# A fitted model's guesses (not calculations)

We ran ML-r2SCAN+U on Ta2Co4WO12 in Pc (at 300 K) and found that its lattice contribution to thermal conductivity in the isotopically pure limit is 3.5 W/m-K.
We ran ML-r2SCAN meta-GGA on Li6MoN4 in P42/nmc, tetragonal (at 300 K) and found that its lattice contribution to thermal conductivity in the isotopically pure limit is 9.5 W/m-K.
We ran ML-r2SCAN meta-GGA on SrMg3Ge7Bi2P10 in Cm, monoclinic (at 300 K) and found that its lattice contribution to thermal conductivity in the isotopically pure limit is 1.61 W/m-K.
We ran ML-r2SCAN meta-GGA on erbium orthoborate in P63cm, hexagonal and found that its direction-averaged phonon thermal conductivity of the isotopically pure crystal at 300 K from the Boltzmann transport equation with r2SCAN is 8.7 W/m-K.
When Mg3Sc6V2In2Se18 in C2/c, monoclinic (temperature: 300) is calculated with ML-r2SCAN meta-GGA, the direction-averaged phonon thermal conductivity of the isotopically pure crystal at 300 K from the Boltzmann transport equation with r2SCAN is 2.68 W/m-K.
We ran ML-r2SCAN meta-GGA on magnesium scandium sulfide in Cmmm, orthorhombic (at 300 K) and found that its lattice contribution to thermal conductivity in the isotopically pure limit is 7.9 W/m-K.
When LuVPd2Sb2 in I-42d, tetragonal (temperature: 300) is calculated with ML-r2SCAN meta-GGA, the direction-averaged phonon thermal conductivity of the isotopically pure crystal at 300 K from the Boltzmann transport equation with r2SCAN is 5.0 W/m-K.
When Cs2SeS in Imm2 (temperature: 300) is calculated with ML-r2SCAN+rVV10, the direction-averaged phonon thermal conductivity of the isotopically pure crystal at 300 K from the Boltzmann transport equation with r2SCAN is 0.66 W/m-K.
When FeSb2O4 in P42/mbc, tetragonal (at 300 K) is calculated with ML-r2SCAN+U, the lattice contribution to thermal conductivity in the isotopically pure limit is 2.66 W/m-K.
When ZnAl5Te8 in Pnnm, orthorhombic (at 300 K) is calculated with ML-r2SCAN+rVV10, the lattice contribution to thermal conductivity in the isotopically pure limit is 2.51 W/m-K.
We ran ML-r2SCAN+rVV10 on Rb2Ga2GeBi2Te5 in P-1, triclinic and found that its direction-averaged phonon thermal conductivity of the isotopically pure crystal at 300 K from the Boltzmann transport equation with r2SCAN is 0.44 W/m-K.
We ran ML-r2SCAN+rVV10 on Fr3Rb3H2S4 in Pna21 and found that its direction-averaged phonon thermal conductivity of the isotopically pure crystal at 300 K from the Boltzmann transport equation with r2SCAN is 0.41 W/m-K.
When Co7As14Se8S16 in P1, triclinic (at 300 K) is calculated with ML-r2SCAN meta-GGA, the lattice contribution to thermal conductivity in the isotopically pure limit is 2.49 W/m-K.
We ran ML-r2SCAN meta-GGA on In2Nb2O7 in P1, triclinic and found that its direction-averaged phonon thermal conductivity of the isotopically pure crystal at 300 K from the Boltzmann transport equation with r2SCAN is 1.67 W/m-K.
When K2BaSiTe4 in P-421c, tetragonal (at 300 K) is calculated with ML-r2SCAN+rVV10, the lattice contribution to thermal conductivity in the isotopically pure limit is 0.59 W/m-K.
When Ca2ZnAs5 in Pc, monoclinic (temperature: 300) is calculated with ML-r2SCAN+rVV10, the direction-averaged phonon thermal conductivity of the isotopically pure crystal at 300 K from the Boltzmann transport equation with r2SCAN is 1.45 W/m-K.
We ran ML-r2SCAN meta-GGA on YBiO2Te in P3m1, trigonal (temperature: 300) and found that its direction-averaged phonon thermal conductivity of the isotopically pure crystal at 300 K from the Boltzmann transport equation with r2SCAN is 2.93 W/m-K.
We ran ML-r2SCAN meta-GGA on Li2HfTiRhIrGeSi in R3m, rhombohedral (temperature: 300) and found that its direction-averaged phonon thermal conductivity of the isotopically pure crystal at 300 K from the Boltzmann transport equation with r2SCAN is 10.4 W/m-K.
When Ba4Sn3O10 in Cmce (at 300 K) is calculated with ML-r2SCAN meta-GGA, the lattice contribution to thermal conductivity in the isotopically pure limit is 1.41 W/m-K.
We ran ML-r2SCAN meta-GGA on AcLaAl2O6 in P-1 (at 300 K) and found that its lattice contribution to thermal conductivity in the isotopically pure limit is 4.6 W/m-K.
We ran ML-r2SCAN+rVV10 on NaLaHf2S6 in C2/m (temperature: 300) and found that its direction-averaged phonon thermal conductivity of the isotopically pure crystal at 300 K from the Boltzmann transport equation with r2SCAN is 2.50 W/m-K.
We ran ML-r2SCAN meta-GGA on Cd3Ga2O6 in R3m, rhombohedral and found that its direction-averaged phonon thermal conductivity of the isotopically pure crystal at 300 K from the Boltzmann transport equation with r2SCAN is 2.55 W/m-K.
We ran ML-r2SCAN meta-GGA on Y3LaO6 in R-3, rhombohedral (at 300 K) and found that its lattice contribution to thermal conductivity in the isotopically pure limit is 7.4 W/m-K.
When NiCrInO4 in Imma (at 300 K) is calculated with ML-r2SCAN+U, the lattice contribution to thermal conductivity in the isotopically pure limit is 24.0 W/m-K.
We ran ML-r2SCAN meta-GGA on CaGe2B2O8 in Pnma, orthorhombic (at 300 K) and found that its lattice contribution to thermal conductivity in the isotopically pure limit is 4.5 W/m-K.
We ran ML-r2SCAN meta-GGA on ZnAu2F8 in P4/mcc, tetragonal (at 300 K) and found that its lattice contribution to thermal conductivity in the isotopically pure limit is 1.64 W/m-K.
We ran ML-r2SCAN meta-GGA on SrZrTeO6 in P312, trigonal and found that its direction-averaged phonon thermal conductivity of the isotopically pure crystal at 300 K from the Boltzmann transport equation with r2SCAN is 5.2 W/m-K.
When Mg4MnPd3Se11 in P-4m2, tetragonal is calculated with ML-r2SCAN+rVV10, the direction-averaged phonon thermal conductivity of the isotopically pure crystal at 300 K from the Boltzmann transport equation with r2SCAN is 5.9 W/m-K.
We ran ML-r2SCAN meta-GGA on calcium disulfide in I4/mcm, tetragonal (at 300 K) and found that its lattice contribution to thermal conductivity in the isotopically pure limit is 5.8 W/m-K.
When BaSn3O4 in P-62c, hexagonal (at 300 K) is calculated with ML-r2SCAN meta-GGA, the lattice contribution to thermal conductivity in the isotopically pure limit is 3.7 W/m-K.
When InNb3O9 in Cc, monoclinic (temperature: 300) is calculated with ML-r2SCAN meta-GGA, the direction-averaged phonon thermal conductivity of the isotopically pure crystal at 300 K from the Boltzmann transport equation with r2SCAN is 2.22 W/m-K.
We ran ML-r2SCAN meta-GGA on ReAsPO7 in P-1, triclinic (temperature: 300) and found that its direction-averaged phonon thermal conductivity of the isotopically pure crystal at 300 K from the Boltzmann transport equation with r2SCAN is 2.96 W/m-K.